Estimates for ideal, clean interfaces

ML-estimated r2SCAN+rVV10 predicts that In(101) in contact with BaF₂(110) (remark: this method failed a lab check: a work of adhesion's change between two substrates) has a work of interfacial separation per unit area of 0.35 J m⁻².
ML-estimated r2SCAN+rVV10 predicts that the Mo₅Si₃(100)/HfO₂(001) (Pbca) interface (remark: this method failed a lab check: work of separation) has an interface separation energy of 2.04 J m⁻².